Neural-network predictions

With ML-HSE, we obtain for the point defect As<sub>In</sub> in chalcopyrite-ordered InGaAs<sub>2</sub> (remark: further charges may be stable) an E(-/0) - E<sub>VBM</sub> of 1.33 eV. With ML-r2SCAN+rVV10, we obtain for K<sub>3</sub>FeSe<sub>3</sub> (P2<sub>1</sub>/c) (remark: without LO-TO splitting) a top zone-centre optical mode of 282 cm-1. Calculations on Sc<sub>12</sub>AlCo<sub>5</sub>Pt<sub>6</sub> (R3) with ML-r²SCAN yield a formation energy from the elements of -0.83 eV atom⁻¹. With ML-r²SCAN, we obtain for Ba2Cu4HoO8 (Cmmm, #65) (remark: 4f levels left out) an estimated energy gap of 0.00 eV. Calculations on RbPt<sub>2</sub>S<sub>3</sub> (R-3m) with ML-r2SCAN+rVV10 yield a m<sub>e</sub>* of 0.51 mₑ. With ML-r²SCAN, we obtain for AuY<sub>3</sub>O<sub>6</sub> (Pbca) an estimated energy gap of 2.34 eV. With ML-r²SCAN, we obtain for Mg3CdO4 (Cmmm) (remark: without LO-TO splitting) a top zone-centre optical mode of 583 cm-1. With ML-r²SCAN, we obtain for the Ti<sub>3</sub>Ir/ZnO(000-1) contact an interfacial energy per unit area (γ<sub>int</sub>) of -4.34 J/m2. Calculations on 1L-GaS supported on Mg(10-10) with ML-r2SCAN+rVV10 yield an unrelaxed separation energy per unit area of 0.28 J/m2. With ML-r2SCAN+rVV10 with HSE06 band edges, we obtain for Ia-3 Mg3P2(110) on Fd-3m ZnFe2O4(110) a band offset VBM(Mg<sub>3</sub>P<sub>2</sub>) − VBM(ZnFe<sub>2</sub>O<sub>4</sub>) of 1.09 eV. With ML-r²SCAN, we obtain for the a-SiO<sub>2</sub>/a-HfO<sub>2</sub> interface with Sr–Pm oxide interlayer (cation ratio 75:25) (remark: a learned potential made the glass; this method failed a lab check; the HfO2 is largely crystalline) a V<sub>th</sub> shift of -1.038 V. Calculations on LaSn<sub>2</sub>BiSb<sub>2</sub>S<sub>2</sub> (Pmm2) with ML-HSE yield an estimated energy gap of 0.00 eV. With ML-r2SCAN+rVV10 with HSE06 band edges, we obtain for the InGaAs<sub>2</sub>(100) [P-4m2] [zincblende (110)]/Cu<sub>2</sub>O(110) [Pn-3m] heterojunction a band offset VBM(InGaAs<sub>2</sub>) − VBM(Cu<sub>2</sub>O) of 0.51 eV. Calculations on a ThPd<sub>2</sub>(1 1 1) slab (Fd-3m) with ML-r²SCAN yield a specific surface energy of 1.33 J/m2. Calculations on AgLa(CO<sub>3</sub>)<sub>2</sub> (P2) with ML-r²SCAN (remark: without LO-TO splitting) yield a top zone-centre optical mode of 1556 cm-1. With ML-r2SCAN+rVV10, we obtain for amorphous Se<sub>81</sub>Ta<sub>19</sub> (remark: a learned potential made the glass) a mass density (ρ) of 5.44 g/cc.